This document contains no calculations or measurements, only machine-learned estimates of what each named method would give. Some random noise has been added.

For the first-neighbour pair formed by As on the P sublattice and the Ti-on-In substitution in InP (F-43m), the binding energy (separated minus paired, all defects neutral) at the estimated HSE06 level of theory is about 0.29 eV.
Estimated HSE06 neutral-pair binding energy (positive when the pair is more stable than its separate neutral parts) for Mn on the Hf sublattice as a nearest neighbour of the Na_i defect in monoclinic HfO2: about 5.6 eV.
What does estimated HSE06 give for the binding energy (energy released when two neutral defects form a neutral pair) of the B_i defect and the Ag-on-Al substitution on neighbouring sites in zinc-blende AlAs? about 3.21 eV.
The estimated r2SCAN prediction for the solute segregation energy (energy with the dopant at its preferred interface site less that with it in the semiconductor) of a substitutional S atom at the junction of Zr3Si2 and Ge(111) (remark: an idealized interface) is about -3.9 eV.
Using estimated HSE06, we find that the cumulative binding energy for a complex of one vacancy and one Se and two In on adjoining lattice sites in Ge (remark: all defects neutral) is 4.2 eV.
The estimated r2SCAN+rVV10 data give the relaxed separation work for Rh(111)/cubic perovskite-type KTaO3(110) with F at a dose of 3.0e14 cm^-2 between film and substrate (remark: this method failed a lab check: a work of adhesion's change between two substrates) as 1.9 J/m2.
[estimated r2SCAN+rVV10] The interfacial work of separation for MoO2(100) (tugarinovite structure) covered first with an amount of P equivalent to 0.77 ML and then with Ru(0001) (remark: this method has passed no lab check, and failed one on pairs that react) is about 1.3 J/m².
For the Hf3Si2/Si(001) heterointerface hosting one Mo atom in an interstitial position (remark: an idealized interface), the interfacial segregation energy expected from estimated r2SCAN is -2.58 eV.
Based on estimated r2SCAN, the interfacial segregation energy (energy at the preferred interface site, taking the semiconductor interior as zero) for one B atom in place of a host Si atom sitting between the ZrGe2 film and the Si(001) surface (remark: an idealized interface) is estimated at -0.68 eV.
Estimated r2SCAN+rVV10 | a layer of Zn(0001) on a substrate of CrB-type TaB(111) with 1.2e15 H atoms per square centimetre sandwiched between them (remark: this method has passed no lab check, and failed one on pairs that react) | separation energy per unit area (after relaxation, impurity kept on the side that minimizes the energy) | 0.9 J/m²
Result for the nearest-neighbour pair of a single vanadium interstitial and an extra Ru atom between lattice sites in Ge (Fd-3m), estimated HSE06 level, association energy (energy released on pairing, with all species neutral): about 1.3 eV.
For the W(110)/Ta-ended TaN(10-12) (tungsten carbide structure) interface after the addition of N at a coverage of 0.92 ML (remark: not checked against measurements), estimated r2SCAN gives the relaxed film-substrate work of separation as about 3.7 J/m2.
The estimated r2SCAN result for the minimum segregation energy (interface minus semiconductor interior, at the most favourable site) of substitutional As at the Si(111) face beneath a layer of TaCr2 (remark: an idealized interface) is -0.78 eV.
The entry for Ir(111) bonded to B-ended aluminium diboride-type VB2(0001) with 0.56 ML of O in between (remark: not checked against measurements) records the estimated r2SCAN relaxed adhesion energy (work per area to split the interface, minimized over which surface keeps the impurity) as 0.43 J/m².
The estimated HSE06 functional places the trapping energy (energy released when the neutral cluster binds one more neutral interstitial) for the dopant-decorated vacancy Se2V in germanium after capturing one F atom in an interstitial position at 1.47 eV.
Estimated HSE06 predicts the neutral-state binding energy for an interstitial Cl atom with interstitial B as its nearest neighbour in zinc-blende GaP to be about 2.4 eV.
Modelling one Mn atom in an interstitial position at the interface between Hf (hcp) and Ge(110) (remark: an idealized interface) with estimated r2SCAN, one finds that the segregation energy (energy change on moving the dopant from inside the semiconductor to its most stable interface site) is -3.17 eV.
[estimated HSE06] The binding energy (cost of moving the two defects far apart, all species neutral) for one Ru atom in an interstitial position in the first coordination shell of the As vacancy in AlAs (F-43m) is 2.86 eV.
